TaRh5Ga4 (P4/mmm) by ML-r2SCAN → ρλ along the most favorable axis 15.1 ×10⁻¹⁶ Ω m²
Ba5AgSi2 (I4/mcm) by ML-r2SCAN → ρλ along the most favorable axis 46.2 ×10⁻¹⁶ Ω m²
Sr2CoNi22Ir7 (C2/m) by ML-r2SCAN → ρλ along the most favorable axis 12.8 ×10⁻¹⁶ Ω m²
ScZr4N5 (I4/m) by ML-r2SCAN → ρλ along the most favorable axis 7.7 ×10⁻¹⁶ Ω m²